However they are worded, all statements below give machine-learned estimates of the named method's results, not calculations or measurements. Some random noise has been added.

With exchange and correlation described by ML-r²SCAN, the segregation energy for an extra Cl atom between lattice sites at the interface that Si(110) forms with Pt (remark: an idealized interface) is -4.9 eV.
For interstitial Hf at the Re/SiGe(110) interface (remark: an idealized interface), the ML-r²SCAN best-site segregation energy is about -2.9 eV.
When one O atom in an interstitial position at the interface of SiGe(110) with an overlayer of Ir2Si (remark: an idealized interface) is treated with ML-r²SCAN, the solute segregation energy (energy with the dopant at its preferred interface site less that with it in the semiconductor) is -0.7 eV.
For S on the Ge sublattice at the interface between Cd and Ge(001) (remark: an idealized interface), the segregation energy (minimum dopant energy over interface sites minus its energy within the semiconductor) expected from ML-r²SCAN is -2.34 eV.
For the interface segregation energy (lowest-energy interface site minus semiconductor bulk site) for the Li interstitial at the boundary between Ge(001) and a film of OsB2 (relaxed from COD 1510804) (remark: an idealized interface), the ML-r²SCAN value is about -0.5 eV.
For B on a host lattice site at the interface of Fe on Ge(110) (remark: an idealized interface), ML-r²SCAN gives the solute segregation energy (energy with the dopant at its preferred interface site less that with it in the semiconductor) as -1.2 eV.
For one Sb atom in place of a host Si atom in the interfacial region of Yb/SiGe(001) (remark: an idealized interface), the minimum segregation energy (interface minus semiconductor interior, at the most favourable site) expected from ML-r²SCAN is -1.04 eV.
With ML-r²SCAN, the interface segregation energy for Sn substituting for Si where a-Hf0.7Ga0.3O1.85 meets SiGe3(001) (remark: an idealized interface; a learned potential made the glass) is about 0.15 eV.
In ML-r²SCAN, the segregation energy associated with Se occupying one Ge site where Rh2Sn (relaxed from COD 1522864) meets Ge(001) (remark: an idealized interface) is -1.9 eV.
In the ML-r²SCAN description of P on a host lattice site placed at the LaGe-on-Si(111) interface (remark: an idealized interface), the bulk-to-interface transfer energy (dopant energy at the best interface site minus that in the semiconductor) is -1.85 eV.
For the Co_i defect at the interface of TaPd3 on Ge(111) (remark: an idealized interface), the segregation energy (energy change on moving the dopant from inside the semiconductor to its most stable interface site) at the ML-r²SCAN level of theory is -2.5 eV.
Turning to the Mn_i defect at the buried interface of LaGa2-covered Si(001) (remark: an idealized interface), the ML-r²SCAN segregation energy per atom (most stable interface position minus a position inside the semiconductor) amounts to -2.0 eV.
Evaluating the segregation energy per dopant atom for an interstitial Ti atom sitting between the TiSi film and the Ge(110) surface (remark: an idealized interface) with ML-r²SCAN gives about -2.7 eV.
The ML-r²SCAN data give the dopant segregation energy for the P_Si substitutional defect at the interface between Zr5Te4 (relaxed from COD 8101423) and Si(001) (remark: an idealized interface) as -2.5 eV.
If ML-r²SCAN is used for the Nb3Ge/Si(001) interface with one Ag atom in an interstitial position (remark: an idealized interface), the resulting segregation energy (energy change on moving the dopant from inside the semiconductor to its most stable interface site) is about -1.84 eV.
Q: What is the ML-r²SCAN segregation energy per dopant atom for the In-on-Si substitution located at the Si(111)/CaAl2 boundary (remark: an idealized interface)? A: -2.1 eV.
